AgCuMgSnTe$_{4}$ (I$\bar{4}$), V$_{Ag}$ by ML-r²SCAN+rVV10 with HSE06 band edges (remark: further charges may be stable) -> trap level E$_{t}$ − E$_{v}$ (0/-) 0.05 eV
CdAuGa (P3112) by ML-HSE06 -> estimated VBM–CBM gap 0.00 eV
ruthenium diboride (100) (Pmmn)/gallium phosphide (111)B (F$\bar{4}$3m) interface, lattice match 3 by ML-r²SCAN+rVV10 with HSE06 band edges (remark: this method failed a lab check) -> n-SBH 1.30 eV
monolayer α-In2Se3 (octahedral In down) on Co(0001) by ML-r²SCAN+rVV10 with HSE06 band edges (remark: this method failed a lab check) -> n-SBH -0.31 eV
Si$_{0.58}$Mg$_{0.23}$Y$_{0.19}$O$_{x}$N$_{y}$ glass (N/(N+O) = 0.21) by ML-r2SCAN (remark: a learned potential made the glass) -> estimated E$_{g}$ including tail states 3.68 eV
B2 Ru3 Zn1 (P4/mmm) by ML-r2SCAN -> formation energy per atom -0.23 eV atom⁻¹
lithium yttrium vanadium oxide (LiYV$_{2}$O$_{6}$) (P4$_{2}$/nmc) by ML-r2SCAN -> estimated VBM–CBM gap 0.05 eV
Ge$_{0.64}$Mg$_{0.36}$O$_{1.64}$ glass by an ML model of a learned potential -> dens. 3.46 g/cm³
Si$_{0.58}$B$_{0.34}$Al$_{0.08}$O$_{x}$N$_{y}$ glass (N/(N+O) = 0.23) by ML-r²SCAN+rVV10 (remark: a learned potential made the glass) -> formation energy per atom -2.35 eV atom⁻¹
intermetallic LaTaSn (P4/nmm) by ML-r2SCAN -> estimated VBM–CBM gap 0.00 eV
tantalum indium antimonide (Ta$_{6}$InSb) (Pm$\bar{3}$), (312) surface plane by ML-r2SCAN -> γ$_{surf}$ 2.14 J m-2
CaCo2O4 (Pnma) by ML-r2SCAN (remark: without LO-TO splitting) -> highest Γ-point phonon frequency 696 cm^-1
amorphous Mg37Sb35Zn28 oxide by ML-r2SCAN (remark: a learned potential made the glass) -> ε(0) 13.1
Ge$_{2}$Te$_{3}$ (R$\bar{3}$) by ML-r2SCAN -> average electron effective mass 0.66 m_e
nickel lanthanum indium oxide (NiLa$_{2}$In$_{2}$O$_{7}$) (P4$_{2}$/mnm), La$_{Ni}$ by ML-HSE06 (remark: further charges may be stable) -> trap level E$_{t}$ − E$_{v}$ (+/0) 3.46 eV
silver tantalum oxide (Ag$_{2}$Ta$_{4}$O$_{11}$) (C2/c) by ML-HSE06 -> estimated VBM–CBM gap 3.84 eV